Estimates for ideal, clean interfaces

At the ML-predicted r2SCAN+rVV10 level, YRh₂(110) (Fd3̄m) on a Cu₆Sn₅(001) (C2/c) substrate shows a work of separation per unit area of 3.09 J/m2.
At the ML-predicted r2SCAN+rVV10 level, Sc₅Si₃(0001) (P6₃/mcm) on a Nb(111) (Im3̄m) substrate shows a work of separation per unit area of 3.71 J/m2.
At the ML-predicted r2SCAN+rVV10 level, Pm-3m PrMg(110) on I41/amd Mg2NF(101) (remark: this method failed a lab check: work of separation) shows a work of separation per unit area of 1.15 J/m2.
According to ML-predicted r2SCAN+rVV10, LaBi(100) (Fm3̄m) on a Mo₅Si₃(110) (I4/mcm) substrate has a work of separation per unit area of 1.84 J/m2.
According to ML-predicted r2SCAN+rVV10, NbRh₃(111) (Pm3̄m) on a MoSi₂(110) (I4/mmm) substrate has a work of separation per unit area of 4.91 J/m2.
At the ML-predicted r2SCAN+rVV10 level, TiAl(001) (P4/mmm) on a PdAs₂(111) (Pa3̄) substrate shows a work of separation per unit area of 3.94 J/m2.
At the ML-predicted r2SCAN+rVV10 level, VN(100) (Fm3̄m) on a BaS(100) (Fm3̄m) substrate (remark: this method failed a lab check: work of separation) shows a work of separation per unit area of 0.66 J/m2.
According to ML-predicted r2SCAN+rVV10, YB₁₂(110) (Fm3̄m) on a Ca(100) (Fm3̄m) substrate has a work of separation per unit area of 2.6 J/m2.
At the ML-predicted r2SCAN+rVV10 level, Fm-3m Co(100) on I4/m Ti4O5(101) shows a work of separation per unit area of 4 J/m2.
At the ML-predicted r2SCAN+rVV10 level, the CuPd(110)/HfSi₂(111) interface (remark: this method has passed no lab check, and failed one on pairs that react) shows an interface separation energy of 3.72 J/m2.
At the ML-predicted r2SCAN+rVV10 level, WP₂(021) (Cmc2₁) on a CaPtO₃(010) (Cmcm) substrate (remark: this method failed a lab check: work of separation) shows a work of separation per unit area of 2.77 J/m2.
At the ML-predicted r2SCAN+rVV10 level, ZrO₂(001) (P4₂/nmc) on a Sc₂O₂S(0001) (P6₃/mmc) substrate shows a work of separation per unit area of 1.21 J/m2.
At the ML-predicted r2SCAN+rVV10 level, NbSe₂(0001) (P6₃/mmc) on a V₅Si₃(101) (I4/mcm) substrate shows a work of separation per unit area of 2.2 J/m2.
According to ML-predicted r2SCAN+rVV10, Sn(101) (I4₁/amd) on an Al₂O₃(100) (C2/m) substrate (remark: this method failed a lab check: work of separation) has a work of separation per unit area of 0.32 J/m2.
At the ML-predicted r2SCAN+rVV10 level, P63/mmc Co(0001) on Fd-3m Pd13Te3(100) shows a work of separation per unit area of 3.05 J/m2.
At the ML-predicted r2SCAN+rVV10 level, Co(100) (Fm3̄m) on a Hf(101̄1) (P6₃/mmc) substrate shows a work of separation per unit area of 4.78 J/m2.
At the ML-predicted r2SCAN+rVV10 level, Co(111) (Fm3̄m) on a MoP₂(021) (Cmc2₁) substrate shows a work of separation per unit area of 3.31 J/m2.
At the ML-predicted r2SCAN+rVV10 level, HgIn(011̄2) (R3̄m) on a LiI(111) (Fm3̄m) substrate (remark: this method failed a lab check: work of separation) shows a work of separation per unit area of 0.38 J/m2.
At the ML-predicted r2SCAN+rVV10 level, SrPd₂(100) (Fd3̄m) on a SrWO₄(001) (I4₁/a) substrate (remark: this method failed a lab check: work of separation) shows a work of separation per unit area of 1.03 J/m2.
At the ML-predicted r2SCAN+rVV10 level, Cu₂GeTe₃(101) (Imm2) on a Pt(111) (Fm3̄m) substrate shows a work of separation per unit area of 2.21 J/m2.
At the ML-predicted r2SCAN+rVV10 level, C2/m TaTe2(20-1) on I4/mmm In(001) shows a work of separation per unit area of 0.61 J/m2.
At the ML-predicted r2SCAN+rVV10 level, In(110) (I4/mmm) on a Zr₉S₂(001) (I4₁/amd) substrate shows a work of separation per unit area of 2.76 J/m2.
According to ML-predicted r2SCAN+rVV10, B₆O(011̄2) (R3̄m) on a Bi₂GeO₅(100) (Cmc2₁) substrate has a work of separation per unit area of 3.01 J/m2.
At the ML-predicted r2SCAN+rVV10 level, TaP(101) (I4₁md) on a B₆As(101̄1) (R3̄m) substrate (remark: this method failed a lab check: work of separation) shows a work of separation per unit area of 2.49 J/m2.
At the ML-predicted r2SCAN+rVV10 level, Fm-3m GeTe(100) on F-43m AlSb(110) shows a work of separation per unit area of 0.67 J/m2.
At the ML-predicted r2SCAN+rVV10 level, Rh₂P(111) (Fm3̄m) on a SrZn₂P₂(0001) (P3̄m1) substrate (remark: this method failed a lab check: work of separation) shows a work of separation per unit area of 2.28 J/m2.
According to ML-predicted r2SCAN+rVV10, NdHg(111) (Pm3̄m) on an AlN(0001)B (P6₃mc) substrate (remark: this method failed a lab check: work of separation) has a work of separation per unit area of 2.64 J/m2.
According to ML-predicted r2SCAN+rVV10, SrPd₂(100) (Fd3̄m) on an Ir(110) (Fm3̄m) substrate has a work of separation per unit area of 3.41 J/m2.
According to ML-predicted r2SCAN+rVV10, the Sc(0001)/MoSi₂(110) interface (remark: this method has passed no lab check, and failed one on pairs that react) has an interface separation energy of 3.49 J/m2.
According to ML-predicted r2SCAN+rVV10, TbHg(110) (Pm3̄m) on an Ag₃Sn(100) (Pmmn) substrate has a work of separation per unit area of 1.9 J/m2.
According to ML-predicted r2SCAN+rVV10, F-43m CuBr(110) on P43212 Cu2S(101) has a work of separation per unit area of 0.43 J/m2.
At the ML-predicted r2SCAN+rVV10 level, F-43m BAs(110) on Pnma P2O5(100) shows a work of separation per unit area of 0.5 J/m2.